ML-r²SCAN predicts that Ni3SnPd7O19 [I4/mmm] has an effective hole mass of 4.4 m0.

ML-r²SCAN predicts that the (11-20) surface of LaAl3C3 [R3m] (from the bulk band edges) has an ionisation energy of 3.64 eV.

ML-DD-RSH-CAM predicts that Ca vacancy in Ca3YAs3 [P213] (remark: further charges may be stable) has an E(0/+) - E_VBM of 0.01 eV.

ML-r2SCAN+rVV10 with HSE06 band edges predicts that the P4mm PbTiO3(100)/C2/c Bi2Se3O10(100) interface has a valence band offset ΔE_v (positive if lower in Bi2Se3O10) of 1.86 eV.

ML-r²SCAN predicts that Hf4Ru5In [R-3m] has an E_form of -0.75 eV/atom.

ML-r²SCAN predicts that La2IrCuAl2B2 [P-4m2] has a predicted bandgap energy of 0.00 eV.

ML-HSE06 + spin-orbit coupling predicts that the Al0.125Ga0.875As0.9375P0.0625/AlAs interface on a (110) Ge substrate (remark: this method failed a lab check) has a conduction band offset ΔE_c (positive if lower in Al0.125Ga0.875As0.9375P0.0625) of -0.02 eV.

ML-r²SCAN predicts that the (0001) face of TaNb2MoTe8 [R3m] has a specific surface energy of 0.07 J m⁻².